{"formula": "melt-quenched amorphous Se₀.₄₃Sb₀.₂₅As₀.₁₆Ge₀.₁₆", "xc": "ML-DFT (r2SCAN)", "remark": "a learned potential made the glass", "low-frequency dielectric constant": 19.0}
{"formula": "Ca2LaInN", "sg": "P4/mmm", "xc": "ML-r2SCAN+rVV10", "E_f [eV atom⁻¹]": -0.91}